Surrogate-model predictions

cubic TiW(100) [bcc (100)]/fcc Ac(100)
functional: ML-estimated r2SCAN+rVV10
work of interfacial separation: 2.05 J/m²

P21 Te2O5(10-1) on I4/mmm Ba2ZnN2(101)
functional: ML-estimated r2SCAN+rVV10
work of interfacial separation: 0.83 J/m²